Estimates, from a fitted model

For each compound: ML-estimated band gap [electron-volts]; ML-estimated highest Raman-active frequency [THz]; ML-estimated formation enthalpy [eV/atom]; ML-estimated volume modulus [GPa]; ML-estimated Debye temperature θ_D [K]
YMgAsO = 2.1 13.8 -2.3 87 402
Ba₂Sb₀.₆₉S₅As₁.₃₁ = 1.9 12.2 -1.2 30.4 216
Lu₀.₆La₀.₄PO₄ = 8.1 33.0 -3.4 135 471
Sr₅Mg₂Sb₅F = 0.8 7.98 -1.3 41.4 232
Ba2CoTaS6 = 0.9 12.3 -1.6 63 260
Tl2SeS3 = 1.7 11.7 -0.21 22.1 152
BLuSSeO = 2.9 43.8 -2.0 40.8 201
MnGa2CoO6 = 1.7 20.3 -1.9 179 502
Cs₆Sr₆BeBi₁₁ = 0.17 8.19 -0.70 21.1 118
Ca₀.₉₈Ba₀.₀₂NbNO₂ = 2.2 25.0 -2.5 152 498
Cu3Al3Ge2SbO14 = 3.2 27.5 -2.1 121 515
LaSb₄H₄NO₈F₈ = 4.3 55.6 -2.0 34.4 268
PrFeSe₃ = 0.54 7.26 -1.3 66 231
Zn₀.₆Cd₀.₄Se = 2.2 6.77 -0.80 59 227
Pbam Y₄In₂Pb₄S₁₃ = 1.7 9.62 -1.3 58 245
CeHSe₀.₈S₀.₂ = 1.7 24.2 -1.6 69 301
GeLaO₂Sb = 0.78 18.3 -2.1 64 273
EuBiS3 = 1.0 8.75 -1.3 56 216
CuGa₀.₂₁In₀.₇₉Te₂ = 1.1 5.89 -0.34 44.1 200
TaZnNO₂ = 2.8 24.9 -1.9 200 421
CsNdHgS₃ = 3.0 9.57 -1.5 33.0 178
Cmcm RbTl₂CuS₄ = 1.3 10.9 -0.50 26.2 170
P3₁21 Ba₀.₁Eu₀.₉Ag₂SiS₄ = 2.3 15.1 -1.1 52 216
KCuS = 2.1 9.01 -0.9 31.5 262